Estimated by a model fitted to DFT

Formula	Theory	Remark	Work of separation [J m-2]
Pm-3m YAg(100) on P63/mmc LiNbO2(0001)	ML-estimated r²SCAN+rVV10	this method failed a lab check: work of separation	0.88
Pm-3m SrHg(110) on I4/mmm Sr3Ti2O7(001)	ML-estimated r²SCAN+rVV10	this method failed a lab check: work of separation	0.87
cubic BaO(100)/hexagonal PbI2(0001)	ML-estimated r²SCAN+rVV10	-	0.25
Fm-3m Cu(110) on I4/mmm Sm2O2Te(101)	ML-estimated r²SCAN+rVV10	this method failed a lab check: work of separation	1.23
Pt3Sn(111)/LaInO3(001) interface	ML-estimated r²SCAN+rVV10	this method failed a lab check: a work of adhesion's change between two substrates	1.56
hexagonal LaZn5(0001)/orthorhombic BaPd(010)	ML-estimated r²SCAN+rVV10	-	1.59
hexagonal PdTe(10-10)/rhombohedral Sb2Te2Se(0001)	ML-estimated r²SCAN+rVV10	this method failed a lab check: work of separation	0.28
Li(110)/YTaO4(−111) interface	ML-estimated r²SCAN+rVV10	this method failed a lab check: a work of adhesion's change between two substrates	1.2
fcc Au(111)/tetragonal Nb5Ge3(211)	ML-estimated r²SCAN+rVV10	-	3.07
P4/mbm Nb3B2(110) on Cmcm InVO4(010)	ML-estimated r²SCAN+rVV10	this method failed a lab check: work of separation	3.01
P63/mmc PdTe(10-10) on Pnma SrZnO2(001)	ML-estimated r²SCAN+rVV10	this method failed a lab check: work of separation	0.66
P21/m TaSe3(001) on P6/mmm YSi2(11-20)	ML-estimated r²SCAN+rVV10	-	0.72
P63/mmc AuSn(0001) on Cmcm La3TaO7(110)	ML-estimated r²SCAN+rVV10	this method failed a lab check: work of separation	0.99
cubic Mo3Ge(111)/fcc Cu(100)	ML-estimated r²SCAN+rVV10	-	3.46
hexagonal ScAl3C3(10-12)/hexagonal MoSe2(0001)	ML-estimated r²SCAN+rVV10	-	0.85
orthorhombic ScGe(111)/hexagonal Sm(0001)	ML-estimated r²SCAN+rVV10	-	2.17
Ca(001)/LaGaO3(010) interface	ML-estimated r²SCAN+rVV10	this method failed a lab check: a work of adhesion's change between two substrates	3.36
P4/mmm FePt(001) on Fm-3m Pt(111)	ML-estimated r²SCAN+rVV10	-	5.19
Pm-3m VIr3(111) on P63/mmc Er(10-10)	ML-estimated r²SCAN+rVV10	-	4.25
WC-type MoP(10-10)/hexagonal Mg(0001)	ML-estimated r²SCAN+rVV10	-	2.11
P63/mmc Ti(0001) on P63mc Ru7B3(0001)	ML-estimated r²SCAN+rVV10	-	6.4
tetragonal CrO2(101)/cubic ZrRu(110)	ML-estimated r²SCAN+rVV10	-	3.85
I41md NbAs(101) on P63/mmc Be(0001)	ML-estimated r²SCAN+rVV10	-	2.65
hexagonal WN(0001)/orthorhombic NiGe(001)	ML-estimated r²SCAN+rVV10	-	3.84
bcc V(110)/tetragonal Pd4Se(100)	ML-estimated r²SCAN+rVV10	-	4.87
Ce(111) on SrO(110) (rock salt structure)	ML-estimated r²SCAN+rVV10	this method failed a lab check: a work of adhesion's change between two substrates	1.83
monoclinic Ir4Si5(100)/orthorhombic Mo2C(101)	ML-estimated r²SCAN+rVV10	-	4
hexagonal MoN(10-11)/orthorhombic HfGeTe4(010)	ML-estimated r²SCAN+rVV10	this method failed a lab check: work of separation	1.06
orthorhombic Ag3Sn(100)/rhombohedral KErTe2(11-20)	ML-estimated r²SCAN+rVV10	this method failed a lab check: work of separation	0.74
Pnma NiGe(001) on I41md NbAs(103)	ML-estimated r²SCAN+rVV10	-	2.2
monoclinic MoO2(10-1)/orthorhombic SiS2(100)	ML-estimated r²SCAN+rVV10	this method failed a lab check: work of separation	0.19
tetragonal PdHg(111)/orthorhombic ThSe2(100)	ML-estimated r²SCAN+rVV10	this method failed a lab check: work of separation	1.24